Estimates, from a fitted model

# ML-estimated ionization potential [eV]
ZrS1.7Se0.3: 6.8
KCl0.8F0.2: 7.9
BaB2S4O16: 9.6
PPdO3: 6.7
InSbTe: 5.0
ScInSe1.8Te1.2: 5.7
HfSe0.94S1.06: 6.5
PbCuOF: 4.9
Ca0.25Sr0.75TiO3 (calcium strontium titanium oxide): 6.8
CsRb2P (cesium rubidium phosphide): 1.7
SrTi0.9Nb0.1O3 (strontium titanium niobium oxide): 6.8